ML-r²SCAN gives O9Ra4Ta2 [P-3c1, trigonal] a r2SCAN electronic dielectric constant of 3.87.

ML-r2SCAN+rVV10 and HSE06 gives As7Cd4GeSbSi3 [P1, triclinic] a high-frequency dielectric constant ε∞ of 11.4.

ML-HSE06 gives MnO12P4Rb [C2/m, monoclinic] a high-frequency dielectric constant ε∞ of 2.46.

ML-r2SCANh predicts that Ga3InO6 [Pmma, orthorhombic] has a high-frequency dielectric constant ε∞ of 3.78.

ML-r2SCAN and r2SCAN+rVV10 gives UH12C8O6 [P-1, triclinic] a high-frequency dielectric constant ε∞ of 2.85.

ML-r2SCAN and r2SCAN+rVV10 gives Ga2PtS6Si [P-1, triclinic] a high-frequency dielectric constant ε∞ of 6.30.

ML-r²SCAN gives Al2BeSe4 [Pnma, orthorhombic] a r2SCAN electronic dielectric constant of 6.55.

ML-HSE06 gives P2Se5Si2 [R-3, rhombohedral] a high-frequency dielectric constant ε∞ of 6.78.

ML-r2SCANh predicts that GeO5Pb2Rb2 [C2/m, monoclinic] has a high-frequency dielectric constant ε∞ of 3.48.

ML-r²SCAN predicts that Ca3BiN [Pm-3m] has a r2SCAN electronic dielectric constant of 9.6.

ML-HSE06 gives FeGeN3O11 [Imma, orthorhombic] a high-frequency dielectric constant ε∞ of 2.81.

ML-r²SCAN gives CdK6O4 [P6_3mc, hexagonal] a r2SCAN electronic dielectric constant of 3.15.

ML-HSE06 predicts that CaCs2S4Th [P2/m, monoclinic] has a high-frequency dielectric constant ε∞ of 4.25.

ML-HSE06 gives AlGe2In [P-4m2, tetragonal] a high-frequency dielectric constant ε∞ of 15.6.

ML-r²SCAN gives Cs2In5Ga3SiS15 [Cc] a high-frequency dielectric constant ε∞ of 4.66.

ML-HSE06 predicts that AgCuNO4 [Pnma, orthorhombic] has a high-frequency dielectric constant ε∞ of 3.82.

ML-r²SCAN predicts that MnGeO3 [R3c] has a r2SCAN electronic dielectric constant of 4.58.

ML-r2SCAN+rVV10 and HSE06 predicts that C12H16IrN2O8 [Imm2] has a high-frequency dielectric constant ε∞ of 2.90.

ML-HSE06, on the structure from r2SCAN predicts that LaInO3 [Pnma] has an ε∞ (HSE06) of 4.25.

ML-HSE06, on the structure from r2SCAN gives Au5Bi3O13Zn [Amm2, orthorhombic] an ε∞ (HSE06) of 5.81.

ML-r²SCAN predicts that Hf3N2O3 [Cmcm, orthorhombic] has a high-frequency dielectric constant ε∞ of 5.06.

ML-r2SCAN and HSE06 predicts that F12Sn5 [P2_1/c, monoclinic] has a high-frequency dielectric constant ε∞ of 2.93.

ML-r²SCAN gives Sc3SbO7 [C2221] a high-frequency dielectric constant ε∞ of 4.32.

ML-r²SCAN predicts that AgInS4Zn2 [Pmn2_1, orthorhombic] has a r2SCAN electronic dielectric constant of 5.85.